A fitted model's guesses for materials that may not exist (not simulated directly):

ML-r2SCAN+rVV10 run on CrBSeO2 [P21/m] finished: linear pressure coefficient of Eg = -4 meV/GPa
ML-r2SCAN+rVV10 run on a-Ba55Co45 (ρ = 2.450 g/cm³) (remark: a learned potential made the glass) finished: mean bond length = 3.005 Å
ML-r2SCAN run on Y3Pd4Au2 [C2/m, no. 12] finished: ε2^inter(2 eV) = 13.0
ML-r2SCAN run on Sc4CoAu [P4/n, no. 85] finished: ρ·λ = 29.0 ×10⁻¹⁶ Ω m²
ML-r2SCAN+rVV10 run on RbLaSn4S10 [P-1, no. 2] finished: Young modulus = 39.4 GPa
ML-HSE06 with spin–orbit coupling run on junction between GaAs0.375Sb0.625 and Al0.5Ga0.5As0.5Sb0.5 on InP(001) finished: predicted band gap of Al0.5Ga0.5As0.5Sb0.5 = 1.43 eV
ML-r2SCAN run on Sr3PN [Pmn21] finished: predicted minimum direct band gap = 1.34 eV
ML-r2SCAN run on SrLaZn4 [P222, no. 16] finished: B/G = 2.35